Formula	Symmetry	Case	Functional	Remark	Result
orthorhombic As4Ba5	#64	-	ML-r2SCAN+rVV10	-	mean electron mass 1.5 m_e
orthorhombic CuGaSe3Zn	#20	-	ML-HSE06 hybrid DFT	-	estimated band gap 1.6 eV
trigonal RbLa(SO4)2·H2O	#154	-	ML-r2SCAN meta-GGA	-	hole mass 15 m_e
SrHfO3/LaY0.25Sc0.75O3 heterostructure on AgNbO3(001)	-	-	an ML model of a dielectric-dependent hybrid + SOC	this method failed a lab check	electron barrier from the first layer into the second 0.6 eV
fergusonite O4TaTb	-	nitrogen at the oxygen position (N_O), Δμ at the growth limit of lowest defect ΔHf	ML-r2SCAN with HSE06 band edges	further charges may be stable	formation energy with Fermi level in mid gap 1.4 eV
Ca2CrPt9	P4/mmm	-	ML-r2SCAN meta-GGA	-	shear modulus 72 GPa
trigonal Cl6HgPd	#163	-	ML-r2SCAN+rVV10	-	mean electron mass 5 m_e
Pd(100)/1L GeSe contact	-	-	ML-r2SCAN+rVV10	-	unrelaxed work of separation 2.9 J/m²
amorphous Ga12Ge10Si6Se72	-	-	ML-r2SCAN+D3	a learned potential made the glass	formation energy -0.3 eV/atom
tetragonal AgMgSc2Sr	#119	-	ML-r2SCAN meta-GGA	-	bulk modulus 40 GPa
Ge0.96875Si0.03125/Sn0.09375Si0.90625 heterostructure on Si0.96875Sn0.03125(001)	-	-	ML-HSE06 + SOC	this method failed a lab check	hole barrier from the first layer into the second 0.6 eV
orthorhombic Au3Li2Pt (131) surface	#63	-	ML-DFT (PBEsol)	-	surface energy 1.1 J/m2
monoclinic HfO3Tl2	#4	-	ML-r2SCAN meta-GGA	-	mean electron mass 0.6 m_e
tetragonal CuO4ScSr2	#123	for T = 300 K	ML-r2SCAN meta-GGA	-	isotopically pure lattice thermal conductivity 5 W/(m K)
trigonal CEr2I2	#164	-	ML-r2SCAN meta-GGA	-	shear modulus 19 GPa
non-crystalline Zn0.65Si0.21Sn0.14O1.35	-	-	ML-r2SCAN+rVV10	a learned potential made the glass	density 5.0 g/cm³